{"formula": "ordered Ga₀.₅Al₀.₅As", "sg": "#115", "case": "N_As", "xc": "ML-hybrid DFT (HSE06)", "remark": "further charges may be stable", "E(0/1-) - E_VBM [eV]": 1.76}
{"formula": "Ag₃VSe₄", "sg": "#215", "case": "Seᵢ", "xc": "ML-r2SCAN with HSE06 band edges", "remark": "further charges may be stable", "E(0/1-) - E_VBM [eV]": 1.10}
{"formula": "SrMoO4", "sg": "I41/a", "case": "interstitial H", "xc": "ML-hybrid DFT (HSE06)", "remark": "further charges may be stable", "E(0/1-) - E_VBM [eV]": 4.84}
{"formula": "In2SiO5", "sg": "P21/c", "case": "In vacancy", "xc": "ML-r2SCAN with HSE06 band edges", "remark": "further charges may be stable", "E(0/1-) - E_VBM [eV]": 1.80}
{"formula": "Sr₃WN₄", "sg": "#31", "case": "Tb_W", "xc": "ML-hybrid DFT (HSE06)", "remark": "further charges may be stable; 4f levels left out", "E(0/1-) - E_VBM [eV]": 1.22}
{"formula": "Sc₃Ge₆N₁₁", "sg": "#100", "case": "V_Sc", "xc": "ML-r2SCAN with HSE06 band edges", "remark": "further charges may be stable", "E(0/1-) - E_VBM [eV]": 1.35}
{"formula": "Li₁₂UN₆", "sg": "#148", "case": "V_N", "xc": "ML-r2SCAN with HSE06 band edges", "remark": "further charges may be stable", "E(0/1-) - E_VBM [eV]": 2.94}
{"formula": "ZrGa₂Cu₂Te₈Se", "sg": "#5", "case": "C_Te", "xc": "ML-hybrid DFT (HSE06)", "remark": "further charges may be stable", "E(0/1-) - E_VBM [eV]": 0.24}